Rough figures, taken from calculations and perturbed at random.

We report the approximate DFT-r2SCAN complex binding energy (> 0 is attractive) for S_{O}^{8+} + Sc_{Hf}^{-} ⇌ (S_{O}-Sc_{Hf})^{7+} for the S_{O}–Sc_{Hf} pair in monoclinic HfO2 (remark: the host may rearrange around S_O–Sc_Hf(+7); S_O–Sc_Hf(+7) may not be converged; S_O(+8) may not be converged; a level of S_O–Sc_Hf may be missing) as 2.2 eV.
The value we adopt for the approximate DFT-HSE06 metastable (+/0) charge transition level below the CBM of the F_{O}–O_{i} pair in hexagonal La2O3 (P-3m1, #164) (remark: the host may rearrange around F_O–O_i(+1); the host may rearrange around F_O–O_i(0)) is 2.95 eV.
We report the approximate DFT-HSE06 complex binding energy (> 0 is attractive) for neutral pair from neutral constituents for the C_{O}–W_{Hf} pair in HfZrO4 (Pc, #7, compositionally ordered alloy) as 3.69 eV.
When Cl on O's site next to Cl on O's site in Cu2O (Pn-3m) is treated with approximate DFT-r2SCAN, the complex binding energy (> 0 is attractive) for Cl_{O}^{+} + Cl_{O}^{+} ⇌ (Cl_{O}-Cl_{O})^{2+} is 0.67 eV.
The short answer is that the approximate DFT-r2SCAN Eb (solute–vacancy, positive = attractive) for titanium-vacancy-assisted migration of titanium-site zinc in hcp Ti is about 0.06 eV.
In the case of platinum-vacancy-assisted migration of platinum-site chromium in Pt (remark: In r2SCAN the guest polarises the host, so that the supercell has 14 Bohr magnetons at the lowest form, and 8 at the saddle), the max. ETS over solute jumps from approximate DFT-r2SCAN is about 1.17 eV.
The table lists the approximate DFT-HSE06 metastable (2-/3-) charge transition level below the CBM for the C_{O}–Mg_{Hf} pair in ferroelectric orthorhombic HfO2 (remark: C_O–Mg_Hf(-2) has rearranged away from the named sites; the host may rearrange around C_O–Mg_Hf(-2)) as about 1.5 eV.
